Formula & Space group & System & Theory & Remark & Result \\
\hline
amorphous In0.8Ga0.2O1.5 on Si & - & - & ML-r²SCAN with hybrid band edges & a learned potential made the glass; this method failed a lab check & conduction band offset of In$_{0.8}$Ga$_{0.2}$O$_{1.5}$ with respect to Si -1.44 eV \\
cubic Bi$_3$Ti$_3$O$_{11}$ (bismuth titanium oxide) & Pn$\bar{3}$ & (100) surface plane & ML-r²SCAN & - & work function Φ 5.91 eV \\
cubic Na$_6$MnI$_2$Cl$_6$ & Fm$\bar{3}$m & - & ML-r²SCAN+U+rVV10 & - & electron effective mass m* 1.59 m_0 \\
ZnS$_{0.4375}$Te$_{0.5625}$/In$_{0.5}$Al$_{0.5}$As$_{0.3125}$P$_{0.6875}$ heterojunction on In$_{0.4375}$Ga$_{0.5625}$As(001) & - & - & ML-HSE06+SOC & this method failed a lab check & valence band offset of ZnS$_{0.4375}$Te$_{0.5625}$ with respect to In$_{0.5}$Al$_{0.5}$As$_{0.3125}$P$_{0.6875}$ 0.11 eV \\
cubic KTh$_2$Pd$_2$F$_{15}$ (potassium thorium palladium fluoride) & P$\bar{4}$3m & at T = 300 K & ML-r²SCAN & - & lattice thermal conductivity κ$_l$ in the absence of isotopic disorder 1.00 W/(m·K) \\
BN(0001) (layered boron nitride type) covered by Bi(0001) & - & - & ML-r²SCAN+rVV10 with HSE06 band edges & - & φ$_{Bn}$ 2.93 eV \\
monoclinic Ba-Pd-Pt compound BaPdPt$_2$ & Cm & - & ML-r²SCAN & - & E$_f$ -0.64 eV/atom \\
Y2Hf2O7 & Fd-3m & (110) surface & ML-r²SCAN & - & surface energy σ 1.39 J/m2 \\
orthorhombic LaYO$_3$(100) covered by orthorhombic KAuO$_2$(011) & - & - & ML-r²SCAN+rVV10 with HSE06 band edges & - & valence band offset of KAuO$_2$ with respect to LaYO$_3$ 0.05 eV \\
BaPdCuAu & R3m & - & ML-r²SCAN & - & plasma energy 4.54 eV \\
InP2O7 & P21 & - & ML-r²SCAN+U & - & optical dielectric constant 3.68 \\
cubic V$_3$Al$_2$C (vanadium aluminum carbide) & P4$_1$32 & (110) surface plane & ML-r²SCAN & - & work function Φ 4.31 eV \\
triclinic ZnGa$_2$Se$_4$ (zinc gallium selenide) & P$\bar{1}$ & - & ML-r²SCANh & - & predicted energy band gap 2.35 eV \\
rhombohedral trifluoride-type AlF$_3$(10$\bar{1}$0) covered by CuZn(110) & - & - & ML-r²SCAN+rVV10 with HSE06 band edges & - & φ$_{Bn}$ 2.45 eV \\
Lu3SbO6 & R-3 & interstitial Lu & ML-r²SCAN with HSE06 band edges & further charges may be stable & (0/+) donor level above the valence band 1.69 eV \\
Sn6In2S & P-62m & - & ML-r²SCAN & - & plasma energy 4.68 eV \\
K on c-BN(110) & - & - & ML-r²SCAN with HSE06 band edges & this method failed a lab check & φ$_{Bn}$ 1.21 eV \\
orthorhombic AlGaN$_2$(010) [wurtzite (10-10)] covered by trigonal Pr$_2$O$_2$Se(0001) & - & - & ML-r²SCAN+rVV10 with HSE06 band edges & 4f levels left out & valence band offset of Pr$_2$O$_2$Se with respect to AlGaN$_2$ 0.88 eV \\
orthorhombic MnSbSe$_3$ & Pnma & - & ML-r²SCAN+rVV10 & - & predicted energy band gap 0.00 eV \\
TiSnLaO3N & P3 & - & ML-r²SCAN & - & E$_f$ -2.51 eV/atom \\
tetragonal SrAu$_2$S$_2$ (strontium gold sulfide) & I4$_1$/amd & In-for-S substitution (InS) & ML-r²SCAN+rVV10 with HSE06 band edges & further charges may be stable & (0/+) donor level above the valence band 1.05 eV \\
La9Mn3In3Se14S7 & Pa-3 & - & ML-DD-r²SCANH with spin-orbit coupling & - & predicted energy band gap 2.61 eV \\
Eu2NiCrO6 & I4/m & - & ML-r²SCAN+U & - & predicted energy band gap 0.00 eV \\
CoGa/c-BN(110) Schottky contact & - & - & ML-r²SCAN & - & interfacial energy σ 3.40 J/m2 \\